ML-HSE06 predicts that SrMg₃HgO₅ (P-3m1) has an estimated VBM–CBM gap of 2.71 eV.

ML-HSE06 predicts that non-crystalline Se₆₅Ge₂₅Si₁₀ (remark: a learned potential made the glass) has an estimated gap without tail states of 2.30 eV.